Surrogate-model predictions

Q: What does surrogate r2SCAN+rVV10 give for P-3m1 Ag2F(01-11) on Fm-3m Pt(111)?
A: The work of interfacial separation is 2.15 J/m².

Q: What does surrogate r2SCAN+rVV10 give for the TiRu(111)/Y$_{4}$C$_{5}$(110) interface?
A: The work of interfacial separation is 3.1 J/m².

Task: estimate the surrogate r2SCAN+rVV10 result for the Y$_{2}$C(10$\bar{1}$4)/SrAg$_{5}$(10$\bar{1}$0) interface.
Answer: work of interfacial separation 1.91 J/m²

Q: What does surrogate r2SCAN+rVV10 give for the K$_{2}$SO$_{4}$(001)/PbS(111) interface?
A: The work of interfacial separation is 0.44 J/m².

Task: estimate the surrogate r2SCAN+rVV10 result for C2/m Hf2Te(001) on Fm-3m ZrN(100).
Answer: work of interfacial separation 1.32 J/m²

Q: What does surrogate r2SCAN+rVV10 give for the ThIr$_{5}$(0001)/TaO$_{2}$(110) interface?
A: The work of interfacial separation is 3.04 J/m².

Task: estimate the surrogate r2SCAN+rVV10 result for the DyH$_{2}$(111)/LaNi$_{2}$(100) interface.
Answer: work of interfacial separation 1.77 J/m²

Q: What does surrogate r2SCAN+rVV10 give for V(110) on Si3N4(10−10) (β-silicon nitride structure) (remark: this method failed its lab check)?
A: The work of separation (WoS) is 3.71 J/m².

Q: What does surrogate r2SCAN+rVV10 give for the Pd$_{2}$Ge(10$\bar{1}$0)/Hf$_{5}$Si$_{3}$(10$\bar{1}$1) interface?
A: The work of interfacial separation is 3.74 J/m².

Task: estimate the surrogate r2SCAN+rVV10 result for the NbRh$_{3}$(111)/CaGa$_{4}$O$_{7}$(100) interface (remark: this method failed a lab check: work of separation).
Answer: work of interfacial separation 2.5 J/m²

Q: What does surrogate r2SCAN+rVV10 give for the Ti$_{4}$O$_{5}$(101)/ZrS(001) interface?
A: The work of interfacial separation is 1.88 J/m².

Q: What does surrogate r2SCAN+rVV10 give for the LiH(100)/As$_{2}$Te$_{3}$(001) interface?
A: The work of interfacial separation is 0.31 J/m².